Machine-learning estimates, not calculations

crystal  space group  case  method  remark  result
alpha-CaF2  -  S_{F}–O_{F} complex  ML-HSE06  shallow levels aren't counted  (1+/0) donor level above the valence band 3.89 eV
monoclinic HfZrO4  Pc, monoclinic  O_{i}–N_{O} complex, long-range-ordered alloy  surrogate HSE06  -  binding energy Eb (energy cost of separating the pair) for N_{O}^{5+} + O_{i}^{0} ⇌ (N_{O}–O_{i})^{5+} 2.27 eV
bixbyite In2O3  Ia-3  Mn on In's site next to Mo on In's site  estimated HSE06  -  binding energy Eb (energy cost of separating the pair) for Mn_{In}^{1+} + Mo_{In}^{3+} ⇌ (Mn_{In}–Mo_{In})^{4+} -0.8 eV
diamond-cubic Ge  -  V_{Ge}–Au_{Ge} complex  ML-estimated HSE06  -  binding energy Eb (energy cost of separating the pair) for p-type limit, EF = Ev 0.66 eV
cubic BAs  F-43m, cubic  Ru interstitial migration, zinc-blende, 1+ charge state  ML-estimated HSE06  -  migration barrier 1.98 eV
monoclinic ZrO2  -  O_{i}–Al_{Zr} complex  surrogate HSE06  -  binding energy Eb (energy cost of separating the pair) for Al_{Zr}^{0} + O_{i}^{2+} ⇌ (Al_{Zr}–O_{i})^{2+} 1.25 eV
α-Al2O3  R-3c  C on O's site next to Li on Al's site  ML-predicted HSE06  shallow levels aren't counted  (6+/5+) transition level above the valence band 0.05 eV
zinc blende InP  -  N_{P}–Cl_{P} complex  ML-estimated HSE06  shallow levels aren't counted  (2+/1+) double donor level above the valence band 1.06 eV
beta-Si3N4  P63/m, hexagonal  Sr_{Si}–Hf_{Si} complex  ML-predicted HSE06  shallow levels aren't counted  (1−/2−) double acceptor level above the valence band 2.21 eV
Si2N2O  Cmc21  F on O's site next to Y on Si's site  estimated HSE06  shallow levels aren't counted  (1+/0) donor level above the valence band 0.59 eV
CdTe  F-43m  S migration by the interstitial mechanism, zinc-blende, charge -2  ML-estimated r2SCAN  -  migration barrier 1.04 eV
monoclinic Ga2O3  -  N_{i}–Cu_{Ga} complex  estimated HSE06  shallow levels aren't counted  (2+/1+) double donor level below the conduction band 3.31 eV
polar orthorhombic HfO2  Pca21, orthorhombic  F_{i}–Zr_{Hf} complex  estimated HSE06  -  binding energy Eb (energy cost of separating the pair) for Zr_{Hf}^{0} + F_{i}^{1-} ⇌ (Zr_{Hf}–F_{i})^{1-} 0.07 eV
cubic GaAs  F-43m, cubic  Pd interstitial migration, zinc-blende, neutral charge state  surrogate r2SCAN  -  migration barrier 0.3 eV
hexagonal GaN  -  P_{N}–K_{Ga} complex  estimated HSE06  -  binding energy Eb (energy cost of separating the pair) for K_{Ga}^{2-} + P_{N}^{0} ⇌ (K_{Ga}–P_{N})^{2-} -0.23 eV
hexagonal SiC  P63mc, hexagonal  migration of the Ru_{Si}–V_{Si} pair, 4H, neutral charge state  ML-HSE06  -  migration barrier 5.15 eV
2H-WSe2  P63/mmc, hexagonal  F_{i}–Ag_{W} complex  ML-estimated HSE06  -  binding energy Eb (energy cost of separating the pair) for neutral pair from neutral constituents 0.71 eV
zinc blende SiGe  -  K_{i}–V_{Si} complex, long-range-ordered alloy  ML-estimated HSE06  -  binding energy Eb (energy cost of separating the pair) for V_{Si}^{1-} + K_{i}^{1+} ⇌ (V_{Si}–K_{i})^{0} 0.87 eV
cubic Y2O3  Ia-3, cubic  F_{O}–Ba_{Y} complex  ML-HSE06  shallow levels aren't counted  (0/2−) transition level above the valence band 5.37 eV
Cu2O  Pn-3m  Nb on Cu's site next to Zn on Cu's site  ML-predicted HSE06  -  binding energy Eb (energy cost of separating the pair) for Nb_{Cu}^{1+} + Zn_{Cu}^{1+} ⇌ (Nb_{Cu}–Zn_{Cu})^{2+} -0.12 eV
cubic Sc2O3  Ia-3, cubic  Zr_{Sc}–W_{Sc} complex  estimated HSE06  -  binding energy Eb (energy cost of separating the pair) for W_{Sc}^{1-} + Zr_{Sc}^{1-} ⇌ (W_{Sc}–Zr_{Sc})^{2-} 0.69 eV
LiTaO3  R3c  Cd migration by the interstitial mechanism, rhombohedral, charge +2  surrogate r2SCAN  -  migration barrier 1.73 eV
zincite (ZnO)  -  Ni_{i}–Li_{Zn} complex  surrogate HSE06  -  binding energy Eb (energy cost of separating the pair) for Li_{Zn}^{1-} + Ni_{i}^{2+} ⇌ (Li_{Zn}–Ni_{i})^{1+} 1.82 eV
cubic GaSb  F-43m, cubic  migration of the Si_{Ga}–V_{Ga} pair, zinc-blende, 1- charge state  ML-estimated r2SCAN  -  migration barrier 1.72 eV
anatase TiO2  I41/amd  Cu on Ti's site next to Sb on Ti's site  estimated HSE06  shallow levels aren't counted  (1+/0) donor level above the valence band 0.92 eV
ceria (CeO2)  -  Y_{Ce}–Re_{Ce} complex  estimated HSE06  -  binding energy Eb (energy cost of separating the pair) for Re_{Ce}^{1-} + Y_{Ce}^{1-} ⇌ (Re_{Ce}–Y_{Ce})^{2-} 0.16 eV
tetragonal SrTiO3  I4/mcm, tetragonal  V_{Sr}–Mo_{Sr} complex  estimated HSE06  -  binding energy Eb (energy cost of separating the pair) for Mo_{Sr}^{4+} + V_{Sr}^{1-} ⇌ (Mo_{Sr}–V_{Sr})^{3+} 0.35 eV
A-La2O3  -  interstitial vanadium atom paired with an Al atom occupying a La lattice site  estimated HSE06  -  binding energy Eb (energy cost of separating the pair) for Al_{La}^{0} + vanadium_{i}^{1-} ⇌ (Al_{La}–vanadium_{i})^{1-} 0.96 eV
diamond cubic Si  Fd-3m, cubic  Cu_{i}–O_{Si} complex  surrogate HSE06  -  binding energy Eb (energy cost of separating the pair) for O_{Si}^{1-} + Cu_{i}^{0} ⇌ (O_{Si}–Cu_{i})^{1-} 1.69 eV
B1 MgO  -  O_{i}–La_{Mg} complex  ML-predicted HSE06  -  binding energy Eb (energy cost of separating the pair) for La_{Mg}^{1+} + O_{i}^{2-} ⇌ (La_{Mg}–O_{i})^{1-} 1.47 eV
zinc blende AlAs  -  F_{As}–C_{Al} complex  ML-predicted HSE06  shallow levels aren't counted  (1+/0) donor level above the valence band 1.26 eV
rutile GeO2  P42/mnm  Sc on Ge's site next to a vacancy of O  surrogate HSE06  shallow levels aren't counted  (1+/1−) transition level above the valence band 2.98 eV